Surrogate-model predictions

## Re(0001) on LiF(110)
estimated r2SCAN+rVV10 results
remark: this method failed a lab check: a work of adhesion's change between two substrates
interfacial work of separation: 0.59 J/m2